Machine-learning estimates, not calculations

alpha-quartz SiO2, Cu–F defect pair (Cu(i)–F(i)) by ML-HSE06 (remark: shallow levels aren't counted) → transition level above valence band (0/-2) 6.74 eV